Crystal & Method & Remark & Barrier height Φ$_{Bn}$ [eV] \\
\hline
L12 ThRh$_3$(100)/tetragonal AlInP$_2$(001) [zincblende (100)] & ML-r2SCAN+rVV10 with HSE06 band edges & this method failed a lab check & 1.08 \\
monoclinic ZrTe$_3$(001)/orthorhombic Zn$_2$SnO$_4$(001) [spinel (100)] & ML-r2SCAN+rVV10 with HSE06 band edges & this method failed a lab check & 1.31 \\
hexagonal Hf$_5$Si$_3$(0001)/cubic FeSi(100) & ML-r2SCAN+rVV10 with HSE06 band edges & this method failed a lab check & 0.79 \\
fcc Co(100)/orthorhombic SrHfO$_3$(010) & ML-r2SCAN+rVV10 with HSE06 band edges & this method failed a lab check & 2.32 \\
fcc Pd(111)/hexagonal BN(0001), lattice match 2 & ML-r2SCAN+rVV10 with HSE06 band edges & this method failed a lab check & 3.08 \\
P-31c Ti6O(10-11) on Pnnm RuSb2(101) & ML-r2SCAN+rVV10 with HSE06 band edges & this method failed a lab check & 0.27 \\
cubic Fe(110)/spinel MgIn$_2$S$_4$(100) & ML-r2SCAN+rVV10 with HSE06 band edges & this method failed a lab check & 0.34 \\
I4/mmm Mn2Au(001) on Pm-3m Mg3NF3(100) & ML-r2SCAN+rVV10 with HSE06 band edges & this method failed a lab check & 2.18 \\